Properties predicted by machine learning for materials that may not exist (not calculations):

We ran ML-r2SCAN on the (010) surface of Sr6Y(CN2)2N3 (P21212) and found that its IP is 2.45 eV.
We ran ML-r2SCAN on orthorhombic Gd2LiRbSe4 (Cmcm) and found that its hole effective mass is 1.05 mₑ.
We ran ML-r2SCAN on a single scandium impurity atom in bcc W and found that its heat of solution with respect to the pure elemental solute is 0.17 eV.
When HfMo2 on AlGaN2(000-1) is calculated with ML-r2SCAN, the interfacial energy is -0.52 J/m^2.